Calculated results with some random noise added

Si, C-Co pair (C_Si–Co_i) by approximate HSE → pair binding energy for neutral pair from neutral constituents (positive if bound) 0.6 eV
rutile SnO2 [P42/mnm], Ta on Sn's site next to a vacancy of O by approximate HSE → pair binding energy for neutral pair from neutral constituents (positive if bound) -0.21 eV
HfZrO4 [Pc], Mg on Hf's site next to W on Hf's site, an ordered alloy by approximate HSE → pair binding energy for Mg_Hf^2- + W_Hf^2+ → (Mg_Hf-W_Hf)^0 (positive if bound) 0.51 eV
zircon (ZrSiO4), P-H pair (P_Si–H_i) by approximate HSE → pair binding energy for p-type limit, EF = Ev (positive if bound) -0.3 eV
GaP, Cd-Zn pair (CdGa–ZnGa) by approximate HSE → pair binding energy for neutral pair from neutral constituents (positive if bound) 0.17 eV
quartz-type GeO2, Al-vacancy pair (AlGe–VO) by approximate HSE (remark: a lower state of Al_Ge–v_O(+2) may be missing) → pair binding energy for Al_Ge^0 + V_O^2+ → (Al_Ge-V_O)^2+ (positive if bound) 0.58 eV
monoclinic HfO2, Mg-Sc pair (MgHf–ScHf) by approximate HSE → pair binding energy for Mg_Hf^2- + Sc_Hf^- → (Mg_Hf-Sc_Hf)^3- (positive if bound) 0.01 eV
zinc-blende AlAs [F-43m], Si on Al's site next to Te on As's site by approximate HSE → pair binding energy for Si_Al^+ + Te_As^+ → (Si_Al-Te_As)^2+ (positive if bound) -0.84 eV
MgO [Fm-3m], N on O's site next to Na on Mg's site by approximate HSE → pair binding energy for N_O^+ + Na_Mg^- → (N_O-Na_Mg)^0 (positive if bound) 0.88 eV
InP, Zn-vacancy pair (ZnIn–VP) by approximate HSE → pair binding energy for Zn_In^- + V_P^3+ → (Zn_In-V_P)^2+ (positive if bound) 1.29 eV
GaN, Cd-vacancy pair (CdGa–VN) by approximate HSE → pair binding energy for Cd_Ga^0 + V_N^2+ → (Cd_Ga-V_N)^2+ (positive if bound) 1.4 eV
α-SnO [P4/nmm], N-N pair (NO–NO) by approximate HSE → pair binding energy for EF = Ev + Eg/2 (positive if bound) -0.33 eV